Surrogate-model predictions

## monoclinic HfO2 (P21/c), nearest-neighbor pair of an extra, interstitial O atom and Al in place of one Hf atom
ML-HSE06 results
binding energy (positive if they attract) (Fermi level at the conduction band's bottom): 0.03 eV